Estimates for ideal, clean interfaces

SeO2 (100) covered by NbGe2 (0001) by surrogate r²SCAN+rVV10 (remark: this method failed a lab check: work of separation) -> work of separation 1.2 J/m²